# Learned estimates of DFT results for materials that may not exist

NbAsO4 (P21/c), F on O's site
functional: ML-r²SCAN with HSE06 band edges
remark: further charges may be stable
(0/-1) level relative to the valence band maximum: 3.37 eV

BiYO<sub>3</sub> (Pnma, no. 62), bismuth self-interstitial, optimal growth conditions for forming the defect
functional: ML-r²SCAN with HSE06 band edges
remark: further charges may be stable
energy of defect formation with the Fermi level at the gap centre: 5.90 eV

MoTi<sub>11</sub>Ca<sub>8</sub>O<sub>32</sub> (C2, no. 5)
functional: ML-r²SCAN
bulk modulus K: 128 GPa

Al<sub>7</sub>U<sub>4</sub>Si<sub>5</sub> (I4/mmm, no. 139)
functional: ML-r²SCAN, from the Fermi surface
average unscreened plasma frequency: 2.38 eV

YMgGa3 (I-4m2), Mg and Ga on each other's sites, charge: 0
functional: ML-r²SCAN
E<sub>f</sub> (close antisite pair): 0.70 eV

Zr (P63/mmc), dilute S solute
functional: ML-r²SCAN
solution energy relative to the elemental solute: -1.31 eV

ZnInCo (P4<sub>2</sub>/mmc, no. 131), (101) facet
functional: ML-RPBE
RPBE ΔE<sub>ads</sub>(*C): 2.54 eV

Hg<sub>3</sub>CsF<sub>9</sub> (P6/mmm, no. 191)
functional: ML-HSE
estimated band gap: 0.00 eV